Surrogate-model predictions

BiNbO4(100)/MnF2(101) / ML-predicted r2SCAN+rVV10 / interfacial work of separation 1 J/m²